Learned estimates of DFT results for possibly hypothetical materials

Calculations on the a-SiO2/a-HfO2 interface with Be–Na oxide interlayer (cation ratio 50:50) with ML-r²SCAN (remark: a learned potential made the glass; this method failed a lab check; the HfO2 is largely crystalline) yield a shift in threshold voltage of -0.869 V.